Estimates from a network trained on simulations for possibly hypothetical materials (not simulated directly):

When a (010) slab of ZnSiP₂ (No. 33) is calculated with ML-r2SCAN+rVV10, the VBM depth below vacuum is 5.72 eV.

When the (101) surface of CaAlTiSbO7 (Imma) is calculated with ML-r²SCAN, the VBM depth below vacuum is 6.18 eV.

We ran ML-r2SCAN+rVV10 on the (10-10) surface of AlTeO3(OH)3 (P63) and found that its VBM depth below vacuum is 7.40 eV.

When a (201) slab of As₂SeS₂ (No. 12) is calculated with ML-r2SCAN+rVV10, the VBM depth below vacuum is 5.56 eV.